crystal	space group	system	method	remark	result
CaZn2P2	P-3m1	-	ML-r²SCAN	-	electronic permittivity 9.6
MnGeO3(SO4)	P-3	(0001) surface	ML-r²SCAN	-	ionization potential 8.79 eV
Rh(Ti) alloy at 500 K	-	-	ML-r²SCAN	-	free energy of segregation to grain boundaries -0.16 eV
Ni5Ga3	Fm-3m	-	ML-r²SCAN	-	bulk modulus 190 GPa
GaN–a-Ca0.8Ga0.2O1.1 interface	-	-	ML-r2SCAN with hybrid band edges	a learned potential made the glass; this method failed a lab check	electron barrier 1.04 eV
SrScRhS4	P21/c	-	ML-r2SCAN+rVV10	without LO-TO splitting	top optical phonon 384 cm⁻¹
CaAl6CdSe11	Fmmm	-	ML-r²SCAN	-	shear modulus 18.7 GPa
a-TiO2–ZrO2–HfO2–WO3 (35 mol% TiO2, 34 mol% ZrO2, 27 mol% HfO2, 4 mol% WO3)	-	-	ML-r2SCAN with HSE06's shift	a learned potential made the glass; this method failed a lab check	predicted Tauc gap 4.22 eV
Hf2CrC3	C2/m	(40-1) surface	ML-BEEF-vdW, on RPBE's structures	-	adsorption energy of O by BEEF-vdW -0.58 eV
MgZr2N2Se2	R-3m	-	ML-r2SCAN+rVV10	-	energy of formation -1.75 eV per atom
Mn3IrSn	P213	(210) surface	ML-r²SCAN	-	adsorption energy of F by r2SCAN -1.41 eV
Zr3Al3C5(0001) with a BaO(100) overlayer	-	-	ML-r2SCAN+rVV10	this method failed a lab check	work of separation 1.64 J/m²
MgBeS2	I-42d	V on Be's site, in the growth that favours it most	ML-r2SCAN with HSE06 band edges	further charges may be stable	formation energy with Fermi level in mid gap 1.03 eV
NpTlBr3Cl3	Cmcm	-	ML-r2SCAN+rVV10	-	mean electron mass 7.6 electron masses
V2NiBe2Si	Cmcm	neutral Ni vacancy defect, Ni-rich	ML-r²SCAN	-	defect formation energy 2.56 eV
BaMn3S4	P3121	-	ML-r2SCAN+rVV10	without LO-TO splitting	top optical phonon 345 cm⁻¹